Machine-learning estimates, not calculations

Calculations on Pm-3m ScPt3(100) on P-3m1 Sc2C(10-10) with ML-r2SCAN+rVV10 yield a work of separation (WoS) of 3.6 J/m2. With ML-r2SCAN+rVV10, we obtain for cubic ZrIr3(100) with a hexagonal Dy(10-10) overlayer a work of separation (WoS) of 4.7 J/m2. Calculations on tetragonal Sn(101) with a hexagonal ZrNi3(10-10) overlayer with ML-r2SCAN+rVV10 yield a work of separation (WoS) of 3 J/m2. Calculations on trigonal Ta2C(0001) with an orthorhombic CaTi2O4(021) overlayer with ML-r2SCAN+rVV10 yield a work of separation (WoS) of 3.7 J/m2. Calculations on Mo(110) on YB-ended YB2(11−21) (aluminium diboride structure) with ML-r2SCAN+rVV10 (remark: this method has passed no lab check, and failed one on pairs that react) yield an interfacial cleavage energy of 4.3 J/m2. Calculations on trigonal SrZn2As2(0001) with a hexagonal C(0001) overlayer with ML-r2SCAN+rVV10 (remark: this method failed a lab check: work of separation) yield a work of separation (WoS) of 0.3 J/m2. Calculations on P4/mbm Mo3B2(201) on C2/m Ni3Sn4(001) with ML-r2SCAN+rVV10 yield a work of separation (WoS) of 2.8 J/m2. With ML-r2SCAN+rVV10, we obtain for CsCl-type TbMg(111) with a body-centered cubic Li(110) overlayer a work of separation (WoS) of 1.4 J/m2. With ML-r2SCAN+rVV10, we obtain for rhombohedral Bi(01-15) with a B2 YbIn(111) overlayer a work of separation (WoS) of 1.3 J/m2. Calculations on chalcopyrite MgGeP2(100) with an oP10-CrB4(100) overlayer with ML-r2SCAN+rVV10 (remark: this method failed a lab check: work of separation) yield a work of separation (WoS) of 2.9 J/m2. With ML-r2SCAN+rVV10, we obtain for cubic NaBr(110) with a rhombohedral Sr3P2O8(01-12) overlayer a work of separation (WoS) of 0.5 J/m2. Calculations on orthorhombic PdS2(001) with an orthorhombic CaZrO3(100) overlayer with ML-r2SCAN+rVV10 yield a work of separation (WoS) of 0.5 J/m2.